Estimates, from a fitted model

# ML-estimated bandgap [electron volts]; ML-estimated shear modulus G [GPa]; ML-estimated enthalpy of formation [eV/atom]; ML-estimated highest phonon frequency [meV]
ZnCe2Se4 is 1.98, 25.7, -1.8, 28.2
Sr1.93Ca0.07ZnWO6 is 3.64, 56, -2.7, 105
AgGa(TeO3)2 is 3.57, 25.2, -1.3, 98.0
La0.8Gd1.2FeO4 is 2.13, 60, -3.1, 81.9
S0.98Te0.02 is 2.55, 6.1, -0.01, 61.1
ZrWSe2O9 is 3.86, 32.3, -1.9, 125
Ta2P4O15 is 5.21, 47.9, -2.7, 162
BaNa6S4 (P63mc) is 3.34, 18.7, -1.5, 31.4
Zn0.996Nb0.004O is 3.28, 44.2, -1.8, 68.8
Ba6Zr4HfS16 is 1.47, 34.9, -2.1, 53.1
Cd0.38Zn0.62Se (#160) is 2.14, 22.4, -0.80, 28.7
Sr2Mg(LaO3)2 is 5.18, 64, -3.4, 76.9
Tl2Sn0.9Pb0.1I6 is 1.63, 7.2, -0.55, 19.6
KEr2AsS7 is 2.44, 19.0, -1.3, 54.0
LiInSnO4 is 3.84, 59, -2.0, 85.8
RbTiPS5 is 1.68, 13.8, -1.1, 76.2
In5S7 is 1.96, 18.9, -0.73, 43.9
ZnSe0.19Te0.81 (#216) is 2.19, 24.5, -0.65, 25.9
TiCo0.24Cu0.76O3 is 1.89, 82, -2.4, 91.9
Ni2ZrF2(TeN3)2 is 2.00, 24.7, -0.41, 152
H3TaO4 is 4.65, 40.5, -1.9, 365
SrAg2SnS4 is 1.59, 15.8, -0.9, 43.6
Pb0.79Sn0.21Se is 0.05, 26.2, -0.48, 6.09
EuInFeAgSe4 is 1.46, 15.8, -0.9, 29.0
Ba3Se3ClO8 is 4.49, 22.1, -2.1, 97.7
CdNa2O4Sn is 3.47, 53, -1.8, 66.9
P0.6As0.4 is 0.21, 23.1, -0.03, 52.6
Tl2VAgS4 is 1.59, 10.1, -0.54, 57.5
TiTlCuSe3 is 0.46, 20.4, -0.79, 35.3
K3Zn0.5Mg0.5Bi5O10 is 2.97, 21.5, -1.5, 83.6
Fe0.8Mg0.2AsS is 0.40, 66, -0.52, 51.3
Rb2ZnSe2 is 3.39, 9.8, -1.2, 26.9